Machine-learning estimates for materials that may not exist (not simulated directly)

## Ba5 Pd2 (C2/c, monoclinic)
ML-r2SCAN results
room-temperature resistivity: 143 uOhm cm

## Rb4 Se5 Te1 (P-1, triclinic)
ML-HSE06 results
predicted VBM–CBM gap: 1.7 eV

## Ca1 Sn2 (P6_3/mmc, hexagonal), (10-12)-oriented surface
ML-r²SCAN+rVV10 results
E_vac − E_F: 3.8 eV

## cubic thallium hexachloroplatinate (110) contacted by cubic TiIr3(100)
ML-r²SCAN+rVV10 with HSE06 band edges results
remark: this method failed a lab check
n-type SBH: 0.3 eV

## B6 Sb1 (R-3m, rhombohedral), (10-11)-oriented surface, from the bulk band edges
ML-r2SCAN results
VBM depth below vacuum: 6.4 eV

## Fe1 O3 Sc1 (Pnma, orthorhombic), (100)-oriented surface, from the bulk band edges
ML-r²SCAN+U results
VBM depth below vacuum: 6.5 eV

## Yb2La2O7 (R3m)
ML-HSE06 results
predicted VBM–CBM gap: 3.6 eV

## Al3Ba gate electrode on hafnium oxide
ML-r2SCAN results
remark: a learned potential made the glass; this method failed a lab check
effective work function of the metal on the dielectric: 3.3 eV

## bcc columbium, dilute Ti solute
ML-r2SCAN results
enthalpy of solution from the pure element: 0.2 eV

## Ba1 N2 Si1 (R-3m, rhombohedral), (10-14)-oriented surface
ML-r2SCAN results
VBM depth below vacuum: 2.5 eV

## silicon(IV) selenide (R-3m, rhombohedral), (10-17)-oriented surface, from the bulk band edges
ML-HSE06 results
VBM depth below vacuum: 6.3 eV

## Al2 Cu1 Ga1 O5 (C2/c, monoclinic)
ML-r²SCAN+rVV10 results
B_0: 196 GPa

## Bi1 Ga5 P4 (P3m1, trigonal)
ML-r²SCAN+rVV10 results
intraband plasma frequency: 1.9 eV

## Ba1 K1 Sb1 (P6_3/mmc, hexagonal)
ML-r2SCAN results
remark: without LO-TO splitting
top zone-centre optical mode: 126 cm^-1

## trigonal nickel ditelluride (0001)/orthorhombic antimony trisulfide (100) interface
ML-r²SCAN+rVV10 results
remark: this method failed a lab check
work per unit area to separate the interface into two free surfaces: 0.3 J m⁻²

## interface between nickel monoaluminide (110) and B-terminated ditantalum boride (001)
ML-r²SCAN+rVV10 results
remark: this method failed a lab check
reversible work per unit area to separate the interface into two free surfaces: 3.8 J m⁻²

## Hf3 Si1 (I4/mmm, tetragonal), (001)-oriented surface
ML-r2SCAN results
E_surf: 1.9 J m⁻²

## interface between CuZn(110) and barium oxide (001)
ML-r²SCAN+rVV10 results
remark: this method failed a lab check
reversible work per unit area to separate the interface into two free surfaces: 0.8 J m⁻²

## NaPrTe2 (C2221), neutral Te vacancy, Te-rich
ML-r2SCAN results
defect formation energy: 3.9 eV

## Hf15TaO32 (P1), interstitial O
ML-r²SCAN with HSE06 band edges results
remark: further charges may be stable
(+/0) charge transition level above the VBM: 0.1 eV

## C1 Sn1 W5 (P4/mmm, tetragonal), (001)-oriented surface
ML-RPBE results
DFT-RPBE OH adsorption energy: -0.1 eV

## Co1 Fe1 Ga2 Ta2 Ti2 (P-4m2, tetragonal)
ML-r2SCAN results
predicted VBM–CBM gap: 0.0 eV

## Ca2 La1 O6 Sb1 (Pc, monoclinic)
ML-r2SCAN results
conduction-band effective mass: 0.7 mₑ

## Al1 Cs2 F6 Na1 (Fm-3m, cubic), Na vacancy (V_Na)
ML-DD-RSH-CAM results
remark: further charges may be stable
(0/-) charge transition level above the VBM: 3.4 eV